Estimates, from a fitted model

# ML-estimated refractive index; ML-estimated shear modulus G [GPa]; ML-estimated bulk modulus [GPa]; ML-estimated heat of formation [eV/atom]
Tl2Ca2(SeO4)3: 1.76 20 44.5 -1.5
Ba3PbO5: 2.07 34 75 -2.4
ReGa3Ti3Rb3O14: 1.99 46 102 -2.5
Fe2PHO5: 1.75 39 85 -1.9
Cs3NaSe2O8: 1.58 14 26.1 -1.6
CGe: 2.77 160 198 0.12
HFeTiO4: 2.30 67 150 -2.2
Pb2CBr2S3: 2.61 11 25.8 -0.45
Ca2H2O3: 1.63 25 38.8 -2.4
V2As2H6PbO14: 1.91 24 49.2 -1.5
FeMn0.4Co1.32Ca0.08O4: 2.78 73 193 -1.6
KCdP3Ag8O13: 1.93 18 76 -1.4
SrV2Pb2O9: 2.09 28 60 -2.2
ZnN2F6Br2: 1.54 5.7 10.4 -1.0
BaAs1.9P0.1O4: 1.83 18 32.7 -2.1
V2Zr2Li14Br5N9: 2.16 32 49.2 -1.2